Estimated by a model fitted to DFT

Compound, Functional, Remark, Work of separation W_sep [J/m2]
Ti₃AlN(110) on a ThSe(100) substrate, estimated r2SCAN+rVV10, -, 2.24
NiSi(111) on a TaNi₃(010) substrate, estimated r2SCAN+rVV10, -, 4.69
LaCuO₃(01-12) on a Sr₂B₂O₅(001) substrate, estimated r2SCAN+rVV10, this method failed a lab check: work of separation, 0.85
ScGe(010) on a cubic TaN(100) substrate, estimated r2SCAN+rVV10, -, 1.76
Ni(001) coating on WO₃(001) (monoclinic tungsten trioxide type), estimated r2SCAN+rVV10, this method failed a lab check: a work of adhesion's change between two substrates, 1.16
PtSe₂(0001) on a Ni(111) substrate, estimated r2SCAN+rVV10, -, 1.98
Imma BaAg2(112) on I41/amd Sn(110), estimated r2SCAN+rVV10, -, 1.43
PtGe(001) on a hexagonal YSi₂(10-10) substrate, estimated r2SCAN+rVV10, -, 2
InGaO₃(0001) on an Au₂O₃(100) substrate, estimated r2SCAN+rVV10, -, 1.18
Fm-3m Ir(110) on P-6m2 NbN(10-10), estimated r2SCAN+rVV10, -, 3.19
P4/mbm Hf3Ge2(110) on Im-3m Li(110), estimated r2SCAN+rVV10, -, 2.12
Ti₂AlC(0001) on a rhombohedral InSe(0001) substrate, estimated r2SCAN+rVV10, this method failed a lab check: work of separation, 2.4
SrHCl(001) on a BaMoO₄(001) substrate, estimated r2SCAN+rVV10, -, 0.65
Fm-3m HfB12(111) on R-3 Te4O9(0001), estimated r2SCAN+rVV10, this method failed a lab check: work of separation, 2.31
MoSi₂(101) on a Pt(111) substrate, estimated r2SCAN+rVV10, -, 4.56
ScPd₃(111) on a trigonal SiO₂(10-10) substrate, estimated r2SCAN+rVV10, this method failed a lab check: work of separation, 2.88